Estimates from a network trained on simulations for materials that may not exist (not simulated directly)

| Crystal | Space group | Case | Functional | Remark | Result |
|---|---|---|---|---|---|
| MnInCrO4 | Imma | (011) surface | ML-RPBE | - | E$_{ads}$(H) from RPBE -0.42 eV |
| Pt$_{2}$Hg$_{3}$Zn$_{3}$Se$_{3}$S$_{7}$ | C2/c, No. 15 | - | ML-r²SCAN | - | hole eff. mass 1.02 mₑ |
| LaScO3/PbZr0.5Hf0.5O3 on PbSn0.5Ti0.5O3(001) | - | - | an ML model of a dielectric-dependent hybrid+SOC | this method failed a lab check | valence band offset E$_{v}$(first layer) − E$_{v}$(second layer) -0.80 eV |
| Ag | Fm-3m | dilute Co solute | ML-r²SCAN | - | solution energy E$_{sol}$ (elemental solute reference) 1.19 eV |